Note: every value here is a machine-learned estimate of the named method's result; none was calculated or measured. Some random noise has been added.

With the ML-HSE06 functional, the incremental interstitial binding energy for a dopant-vacancy complex of composition N3V in Ge with one O atom in an interstitial position attached (remark: all defects neutral) works out to 0.5 eV.
Applied to a single C interstitial immediately neighbouring one Au atom in an interstitial position in Si (Fd-3m), ML-HSE06 gives the pair stabilization energy (energy saved by combining two neutral defects into a neutral complex) as 1.2 eV.
Evaluating the pair binding energy (energy of the isolated neutral defects minus that of the neutral pair) for silicon containing Nb substituting for Si and one As atom in place of a host Si atom as nearest neighbours with ML-HSE06 gives 1.2 eV.
Applied to a pair of adjacent defects in SiGe, ordered as zinc blende (the real alloy is random) comprising O at a site normally held by Ge and one Mg atom in place of a host Si atom, ML-HSE06 gives the complex binding energy (sum of the two neutral formation energies minus that of the neutral pair) as 3.3 eV.
Density functional theory with ML-HSE06 puts the neutral-state binding energy for silicon with a single Au atom replacing Si sitting right next to the Co_Si substitutional defect at about 0.6 eV.
